Rough figures, taken from calculations and perturbed at random

We ran approximate HSE06 on a Hf–C defect pair (Hf$_\text{Al}$–C$_\text{N}$) in AlN (aluminum nitride) and found that its transition level below conduction band (+3/+1) is 5.36 eV.
We ran approximate HSE06 on a Zr-on-Al substitution in α-alumina (R$\bar{3}$c, no. 167) and found that its transition level below conduction band (+1/0) is 1.89 eV.
We ran approximate HSE06 on a Zr–F defect pair (Zr$_\text{La}$–F$_\text{O}$) in hexagonal lanthanum oxide and found that its transition level below conduction band (+2/+1) is 0.46 eV.
We ran approximate HSE06 on a N–Mg defect pair (N$_\text{O}$–Mg$_\text{Ga}$) in β-gallium oxide (remark: Mg_Ga–N_O(+1) is lower with its parts further apart; Mg_Ga–N_O(+1) has rearranged away from the named sites; the host may rearrange around Mg_Ga–N_O(+1)) and found that its transition level below conduction band (+3/+1) is 3.04 eV.